Estimated by a model fitted to DFT

ML-HSE06 predicts that Lu on interstitial sites [+1] in SiO2 [P3221] (α-quartz) has an energy barrier for diffusion (excluding formation) of 0.73 eV.
ML-predicted HSE06 predicts that the -3 state of N interstitial in SrTiO3 [I4/mcm] (tetragonal) has a migration energy of 1.62 eV.
ML-estimated HSE gives vanadium interstitial migration in ordered zinc-blende SiGe [F$\bar{4}$3m, no. 216] (3+ charge state) a migration barrier of 1.34 eV.
estimated r2SCAN gives the Cr interstitial in charge state 0 in BN (zinc-blende) a migration barrier of 2.2 eV.
ML-HSE06 gives Si_i in the 0 charge state in germanium a kinetic barrier to long-range diffusion of 0.68 eV.
ML-predicted r2SCAN predicts that the Na_Ga–V_Ga complex, q = -5 in Ga2O3 (β-phase) has a rate-limiting migration barrier of 1.91 eV.
ML-predicted r2SCAN gives migration of interstitial As in GaP [F-43m] (zinc-blende, charge +2) a hopping barrier for long-range diffusion of 0.99 eV.
ML-estimated r2SCAN gives interstitially diffusing Cu with charge +2 in 4H-SiC a long-range migration barrier of 1.73 eV.
estimated r2SCAN predicts that migration of interstitial Te in MgO [Fm-3m] (rock-salt, charge 0) has a migration barrier of 0.94 eV.
ML-r2SCAN gives vacancy-assisted Cr on Ir sites (with V_Ir) in Ir [Fm-3m] (fcc) an activation energy for migration of 2.42 eV.
ML-predicted r2SCAN predicts that N(i)(+1) in BeO (wurtzite) has a migration enthalpy of 2.26 eV.
ML-estimated r2SCAN gives Fe atom at an interstitial site, q = +3 in HfO2 (monoclinic) a migration enthalpy of 3.29 eV.
surrogate r2SCAN predicts that the interstitial Nb atom [+1] in zinc-blende ZnSe has an energy barrier for diffusion (excluding formation) of 1.2 eV.
ML-HSE06 gives Mn substituting Si and migrating via a Si vacancy in charge state -1 in Si [Fd-3m] (diamond-cubic) an activation energy for migration of 1.46 eV.
surrogate r2SCAN gives Hf migration by the interstitial mechanism in Si3N4 [P63/m] (β-phase, charge +1) a diffusion barrier of 0.96 eV.
estimated r2SCAN predicts that Si(i)(0) in In2O3 (bixbyite) has a migration enthalpy of 1.53 eV.
estimated r2SCAN predicts that the -1 state of the Nb_Al-V_Al pair in Al2O3 (corundum) has a long-range migration barrier of 2.76 eV.
estimated r2SCAN gives Pt_i^+4 in rutile TiO2 an activation energy for migration of 1.59 eV.
ML-estimated r2SCAN predicts that Pd_i in the +4 charge state in GeO2 (rutile) has a rate-limiting migration barrier of 1.82 eV.
ML-r2SCAN gives the C interstitial, q = +2 in GaSb (zinc-blende) a diffusion barrier of 0.76 eV.
estimated r2SCAN gives Ta interstitial carrying total charge +3 in ZrSiO4 (zircon-type) a long-range migration barrier of 0.99 eV.
ML-r2SCAN predicts that interstitially diffusing Mo in the +3 charge state in garnet Y3Al5O12 has a migration barrier of 1.37 eV.
estimated r2SCAN gives Y_Ca with a neighbouring V_Ca [-1] in CaF2 (fluorite-type) an activation energy for migration of 2.34 eV.
estimated r2SCAN gives diffusing Si interstitials [-2] in WSe2 [P63/mmc] (bulk 2H) a migration barrier of 1.22 eV.